Surrogate-model predictions

compound; space group; system; theory; binding energy (positive if they attract) (Al_Si(0) + N_i(+1) → Al_Si–N_i(+1)) [eV]
3C-SiC; F-43m; Al on Si's site next to interstitial N; estimated hybrid DFT (HSE06); 1.38